Neural-network predictions for real and hypothetical materials (not first-principles results).

[ML-r2SCAN] TiOS (P2₁3), at 300 K: lattice contribution to thermal conductivity in the isotopically pure limit = 9 W m-1 K-1
[ML-PBEsol] C4N5 (P63/mmc), (10-12) surface: vacuum work function = 5.7 eV